Estimates, from a fitted model

SmHfTlSe4 | ML-estimated highest optical mode frequency | 28 meV